A fitted model's guesses for known or invented materials (not simulated directly):

crystal; functional; remark; ΔE_form [eV/atom]
amorphous Si-Y-Sc-O-N (cation ratio Si:Y:Sc = 63:31:6, N/(N+O) = 0.27); ML-DFT (r2SCAN); a learned potential made the glass; -2.69
amorphous S79Ti21 oxynitride with 22% N; ML-DFT (r2SCAN); a learned potential made the glass; -1.83
amorphous Si0.65Sc0.35Ox; ML-DFT (r2SCAN); a learned potential made the glass; -3.14
amorphous Al-Si-Y-O-N (cation ratio Al:Si:Y = 54:24:22, N/(N+O) = 0.25); ML-DFT (r2SCAN); a learned potential made the glass; -2.71
amorphous La58Si33Ti9 oxynitride with 10% N; ML-DFT (r2SCAN); a learned potential made the glass; -3.24
amorphous Si78Dy22 oxide; ML-DFT (r2SCAN); a learned potential made the glass; -3.01
amorphous Ge–Si–As–Te (12 at.% Ge, 4 at.% Si, 48 at.% As and 36 at.% Te); ML-r²SCAN+D3; a learned potential made the glass; 0.09
amorphous Si0.59Sc0.39Ti0.02Ox; ML-DFT (r2SCAN); a learned potential made the glass; -3.19
amorphous Si44Y38Ta12Sc6 oxide; ML-DFT (r2SCAN); a learned potential made the glass; -3.31
amorphous Si71Y13Al9Ti7 oxynitride with 12% N; ML-DFT (r2SCAN); a learned potential made the glass; -2.80
amorphous Si0.67Ta0.25Y0.08Ox; ML-DFT (r2SCAN); a learned potential made the glass; -2.99
amorphous Y40Si40Al20 oxide; ML-DFT (r2SCAN); a learned potential made the glass; -3.33